{"formula": "melt-quenched amorphous bismuth tin indium oxide (Bi0.36Sn0.35In0.29O1.675)", "xc": "ML-r²SCAN+rVV10", "remark": "a learned potential made the glass", "elastic modulus (E) [GPa]": 81}